Surrogate-model predictions

According to surrogate HSE06, the Zr-on-Be substitution next to the Y_Be substitutional defect in bromellite (BeO) has an equilibrium binding energy at the conduction band's bottom of 1.46 eV.